# Surrogate-model predictions for known or invented materials (not simulated directly)

a-(PbO)0.824(Al2O3)0.176; ML-r2SCAN (remark: a learned potential made the glass); static dielectric constant ε_0: 17